{"formula": "BaCa2O3", "sg": "Immm, No. 71", "xc": "ML-r²SCAN", "bulk modulus [GPa]": 94}
{"formula": "BaGeSF", "sg": "R-3m, No. 166", "xc": "ML-r²SCAN", "heat of formation [eV/atom]": -2.24}
{"formula": "Sc6Sn2Se", "sg": "C2/m", "case": "(101) surface", "xc": "ML-r²SCAN+rVV10", "E_vac − E_F [eV]": 3.59}
{"formula": "melt-quenched amorphous 87.6SiO2–9.6Y2O3–2.8B2O3 (mol%)", "xc": "ML-r²SCAN+rVV10", "remark": "a learned potential made the glass", "E [GPa]": 67}